formula; functional; remark; work of separation [J/m²]
P21/c Ba3As14(010) on Fm-3m Na2Se(111), fit 2; ML-r2SCAN+rVV10; this method failed a lab check; 0.21
BaSrTi2O6(100) [perovskite (110)] with a TaAs(001) overlayer; ML-r2SCAN+rVV10; this method failed a lab check; 2.56
Ca2Ge(001) with a HfRu(110) overlayer; ML-r2SCAN+rVV10; this method failed a lab check; 2.07
LaGaO3(100) with an Al(100) overlayer, fit 2; ML-r2SCAN+rVV10; this method failed a lab check; 1.57
HoN(100) with a NaBr(100) overlayer; ML-r2SCAN+rVV10; this method failed a lab check; 0.35
ScNiSb(110) with a BaZrO3(110) overlayer; ML-r2SCAN+rVV10; this method failed a lab check; 1.97
Si(110) with a BaSe3(001) overlayer; ML-r2SCAN+rVV10; this method failed a lab check; 1.55
ZrB12(100) with a LuMg(110) overlayer; ML-r2SCAN+rVV10; this method failed a lab check; 3.93